Predictions of a model fitted to DFT for known or invented materials.

[ML-r²SCAN] (001) TaIr2Zn surface in I4/mmm, no. 139: electron work function = 4.33 eV